## La3S2 [P-3m1]
ML-r2SCAN meta-GGA results
formation energy: -1.86 eV per atom

## NdTaO4 [C2/c]
ML-HSE06 hybrid DFT results
electronic dielectric constant: 4.07

## a-SiO2/a-HfO2 interface with Ba–Sn oxide interlayer (cation ratio 75:25)
ML-r2SCAN meta-GGA results
remark: a learned potential made the glass; this method failed a lab check; the HfO2 is largely crystalline
V_t shift: -1.099 V

## Rb3B12H12Br [R-3m, #166]
ML-r²SCAN+rVV10 results
shear modulus: 11.0 GPa

## Zr11N12 [P-31m]
ML-r2SCAN meta-GGA results
plasma frequency: 4.51 eV

## Ti3Pb2O8 [P2_1/m, #11]
ML-r2SCAN meta-GGA results
isotope-pure κ_ph at T = 300 K, averaged over directions (BTE, r2SCAN): 2.12 W m-1 K-1

## PuSeF [P4/nmm, #129]
ML-r²SCAN and HSE06 results
electronic dielectric constant: 6.74

## Pd2HfO5 [P21]
ML-HSE06 hybrid DFT results
predicted VBM–CBM gap: 1.27 eV

## HfSc2MgO6 [R3, #146]
ML-r2SCAN meta-GGA results
electronic dielectric constant: 4.09

## RhCoY4 [C2/c, #15]
ML-r2SCAN meta-GGA results
predicted VBM–CBM gap: 0.00 eV

## ScBeBaBO5 [Cm, #8]
ML-r2SCAN meta-GGA results
predicted VBM–CBM gap: 4.15 eV

## PdGa(100) on Bi2Te3(0001)
ML-r²SCAN+rVV10 with HSE06 band edges results
remark: this method failed a lab check
E_c − E_F at the interface: -0.72 eV